Surrogate-model predictions (not calculations):

With an ML model of a dielectric-dependent hybrid with spin–orbit coupling, we obtain for the β-(AlₓIn₁₋ₓ)₂O₃ (x = 0.75)–β-(AlₓGa₁₋ₓ)₂O₃ (x = 0.25) heterointerface on β-Al₀.₅In₀.₅GaO₃(001) (remark: this method failed a lab check) an electron barrier from the first layer into the second of -0.5 eV.
With ML-HSE, we obtain for the (101̄) surface of MgZnBeO₃ (#4) (from the bulk band edges) an ionization potential of 7.0 eV.
Calculations on an amorphous SiO₂/HfO₂ stack with an oxide layer whose cations are 75% cerium and 25% gallium with ML-r²SCAN (remark: a learned potential made the glass; this method failed a lab check; the HfO2 is largely crystalline) yield a threshold shift of -0.41 V.
With ML-HSE, we obtain for the (001) surface of NdTaO₄ (#14) (from the bulk band edges) (remark: 4f levels left out) an ionization potential of 7.0 eV.
With ML-r²SCAN, we obtain for LiCrTe₂ (#166) (T = 300 K) an isotopically pure lattice thermal conductivity of 3 W/(m K).
Calculations on the (145̄0) surface of Ba₃Rh₄ (#148) with ML-GGA-PBEsol yield a work function of 2.3 eV.
Calculations on BaLa₂Ga₂As₄ (#14) with ML-r²SCAN (remark: without LO-TO splitting) yield a highest zone-center phonon of 239 cm-1.
With an ML model of a dielectric-dependent hybrid with spin–orbit coupling, we obtain for the β-(AlₓGa₁₋ₓ)₂O₃ (x = 0.75)–β-AlGaO₃ heterointerface on β-Al₁.₅In₀.₅O₃(001) (remark: this method failed a lab check) a hole barrier from the first layer into the second of -0.2 eV.